Crystal  Space group  System  Functional  Remark  Result
MgCd3S4  Amm2  interstitial Al, in the growth that favours it most  ML-r²SCAN+rVV10 with HSE06 band edges  further charges may be stable  defect formation energy with E<sub>F</sub> halfway between the VBM and CBM 1.26 eV
SrSn<sub>2</sub>P<sub>2</sub>  P4<sub>2</sub>mc  V<sub>P</sub>, in the growth that favours it most  ML-r²SCAN with HSE06 band edges  further charges may be stable  defect formation energy with E<sub>F</sub> halfway between the VBM and CBM 1.42 eV
In11Bi3Te21  Cc  In on Te's site, in the growth that favours it most  ML-r²SCAN with HSE06 band edges  further charges may be stable  defect formation energy with E<sub>F</sub> halfway between the VBM and CBM 1.55 eV
Hg<sub>2</sub>SnGeP<sub>4</sub>  I-4  Mg<sub>Ge</sub>, in the growth that favours it most  ML-r²SCAN+rVV10 with HSE06 band edges  further charges may be stable  defect formation energy with E<sub>F</sub> halfway between the VBM and CBM 1.66 eV
Sc<sub>3</sub>O<sub>4</sub>Cl  Cmcm  Cl<sub>i</sub>, in the growth that favours it most  ML-r²SCAN with HSE06 band edges  further charges may be stable  defect formation energy with E<sub>F</sub> halfway between the VBM and CBM 1.63 eV
Al4B6O15  R3  Ho on Al's site, in the growth that favours it most  ML-r²SCAN with HSE06 band edges  further charges may be stable  defect formation energy with E<sub>F</sub> halfway between the VBM and CBM 2.52 eV
AgGaTeS  Cc  F on S's site  an ML model of the study of a defect (r²SCAN+rVV10, against HSE06's band edges)  further charges may be stable  ΔH<sub>f</sub> of the defect at E<sub>F</sub> = E<sub>VBM</sub> + E<sub>g</sub>/2 in its most favorable growth limit 1.44 eV
ZnMoTeO<sub>6</sub>  P2<sub>1</sub>2<sub>1</sub>2  Ho<sub>Te</sub>, in the growth that favours it most  ML-r²SCAN+rVV10 with HSE06 band edges  further charges may be stable  defect formation energy with E<sub>F</sub> halfway between the VBM and CBM 1.92 eV